Rough figures, taken from calculations and perturbed at random

beta-silicon nitride, V_Si–O_i complex | approximate HSE06 (remark: v_Si–O_i(-2) can rearrange into a lower defect; v_Si–O_i can rearrange into a lower defect) | transition level above valence band (-2/-3): 3.23 eV
zinc-blende GaAs [F-43m], In on Ga's site next to a vacancy of As | approximate HSE06 | transition level above valence band (+1/-1): 0.84 eV
wurtzite AlN [P63mc], B on Al's site next to S on N's site | approximate HSE06 | transition level above valence band (+1/-1): 5.28 eV
diamond-cubic Ge [Fd-3m], C on Ge's site next to Sb on Ge's site | approximate HSE06 | binding energy (positive if they attract) (C_Ge(0) + Sb_Ge(+1) → C_Ge–Sb_Ge(+1)): -0.12 eV
cubic Sc2O3 [Ia-3], F on O's site next to N on O's site | approximate HSE06 | binding energy (positive if they attract) (F_O(+1) + N_O(-1) → F_O–N_O(0)): 0.08 eV
monoclinic HfO2 [P21/c], Mg on Hf's site next to Y on Hf's site | approximate HSE06 | transition level above valence band (0/-1): 0.56 eV
cassiterite (tin dioxide), point defect Si_Sn | approximate HSE06 | transition level below conduction band (+1/0): 2.42 eV
alpha-quartz SiO2 [P3221], Ge on Si's site next to Sn on Si's site | approximate HSE06 (remark: the host may rearrange around Ge_Si–Sn_Si(-2); a lower state of Ge_Si–Sn_Si(-2) may be missing) | binding energy (positive if they attract) (Fermi level at the conduction band's bottom): 0.5 eV
4H-silicon carbide, B_C–P_C complex | approximate HSE06 | transition level above valence band (+1/0): -0.5 eV
ordered Hf0.5Zr0.5O2 [Pc, #7], W_Hf–V_Zr complex, chemically ordered alloy | approximate HSE06 (remark: v_Zr can rearrange into a lower defect; a level of W_Hf–v_Zr may be missing) | binding energy (positive if they attract) (W_Hf(+1) + v_Zr(-4) → W_Hf–v_Zr(-3)): 1.56 eV
GaN (gallium nitride), Al_Ga–F_N complex | approximate HSE06 | binding energy (positive if they attract) (Fermi level at the valence band's top): 0.06 eV
β-gallium(III) oxide [C2/m, #12], Ca_Ga–H_i complex | approximate HSE06 | binding energy (positive if they attract) (Ca_Ga(-1) + H_i(+1) → Ca_Ga–H_i(0)): 1.39 eV